# Neural-network predictions (not simulated directly)

| Crystal | Space group | System | Functional | Result |
|---|---|---|---|---|
| C17H12ClN3O5 | P-1 | - | ML-r2SCAN | static dielectric constant 4.41 |
| monoclinic La$_3$Pd$_8$Zn$_3$ | C2/m, no. 12 | neutral vacant palladium site, Pd-rich | ML-r2SCAN | energy of formation 1.24 eV |